P4/mmm BaNb4O6(001) on Pm-3m ScF3(100) | ML-r2SCAN+rVV10 (remark: this method failed a lab check) | ideal work of separation (W_sep) 0.84 J/m2
KHoS2(10-14) on top of MgO(100) | ML-r2SCAN+rVV10 (remark: this method failed a lab check) | ideal work of separation (W_sep) 0.53 J/m2
KMgF3(110) on top of InGaP2(112) [zincblende (110)] | ML-r2SCAN+rVV10 (remark: this method failed a lab check) | ideal work of separation (W_sep) 0.82 J/m2
R-3m CdCl2(0001) on Cmcm BaPdS2(110), fit 2 | ML-r2SCAN+rVV10 (remark: this method failed a lab check) | ideal work of separation (W_sep) 0.25 J/m2